Machine-learning estimates for real and hypothetical materials (not first-principles results).

With ML-r2SCAN+rVV10, we obtain for non-crystalline In0.27Sb0.38Se0.35 (remark: a learned potential made the glass) a formation energy of -0.24 eV per atom.